Rough figures, taken from calculations and perturbed at random.

Result for In on Hf's site next to a vacancy of O in monoclinic HfO2 (P21/c), approximate PBE0 level, E_bind (In_Hf′ + V_O′ ⇌ (In_Hf-V_O)′′, isolated defects minus complex): about 1.28 eV.
The approximate HSE06 + spin-orbit coupling number for the barrier height for electrons going from Ge0.875Sn0.125 to GaP0.625Sb0.375 of the junction between GeSn (Sn fraction 0.125) and GaPSb (Sb fraction 0.375) grown on Ge(110) (remark: this method failed a lab check: barrier for electrons) is about 0.56 eV.
Property: transition level ε(+/0) measured from the VBM; system: a defect pair of a Ca-for-Ga substitution and a Si-for-Ga substitution in beta-Ga2O3; approximate r²SCAN value: -0.15 eV.
Approximate r²SCAN predicts the energy of segregation to the interface from within Si0.5Ge0.5 for H (interstitial) at the boundary between the Si0.5Ge0.5 layer and the underlying Si(110) (0.6 × 10¹⁴ atoms per square centimeter) (remark: the alloy is an ordered stand-in) to be 0.00 eV.
Checked the approximate r²SCAN average segregation energy per defect for a (11-24) grain boundary in Ru with a vacancy at the tight site and got -2.13 eV.
The approximate HSE number for the E_bind (neutral pair from neutral constituents, isolated defects minus complex) of Al on Zn's site next to interstitial H in wurtzite ZnO (P63mc) is about -0.65 eV.
This section concerns Mn on Ga's site next to P on N's site in wurtzite GaN (P63mc), whose E_bind (Mn_Ga^{×} + P_N^{×} ⇌ (Mn_Ga-P_N)^{×}, isolated defects minus complex) in approximate HSE is about 0.96 eV.
What does approximate HSE06 + spin-orbit coupling give for the barrier height for electrons going from Al0.6875Ga0.3125N to Al0.4375Ga0.5625N of the junction between AlGaN (Al fraction 0.6875) and AlGaN (Al fraction 0.4375) grown on Al0.625Ga0.375N(0001)? about -0.5 eV.
For the ΔE vs. main interface site (Si site, atomic layer 1 of Si) for tin occupying Ge or Si lattice sites at the interface of Si0.75Ge0.25 on (110)-oriented silicon (1.19 × 10¹⁴ atoms per square centimeter) (remark: the alloy is an ordered stand-in), the approximate r²SCAN value is 0.0 eV.
Based on approximate r2SCAN+rVV10, the Wad (unrelaxed) for single-layer PbI2 contacted by Zn(0001) is estimated at 0.21 J/m².
This section concerns the Cd impurity in Ag at T = 550 K, whose grain boundary segregation free energy in approximate r²SCAN is about -0.1 eV.
We consider bismuth substituted for arsenic at the interface of In0.5Al0.5As grown on In0.5Ga0.5As(001) (1.44 × 10¹⁴ atoms per square centimeter), for which the approximate r²SCAN energy change on moving the impurity from the main interface site to the As site in the 7th atomic layer of In0.5Ga0.5As is about -0.08 eV.
For a system consisting of TeO2(100) (P41212)/ScTaO4(010) (P2/c), the approximate r2SCAN+rVV10 separation work is about 0.9 J/m².
The approximate r²SCAN prediction for the relative energy when replacing Ge in the 4th Ge atomic layer (main interface site taken as zero) of substitutional Mg on the Ge site at the GaAs/Ge(110) interface (1.46 × 10¹⁴ atoms per square centimeter) is 0.35 eV.
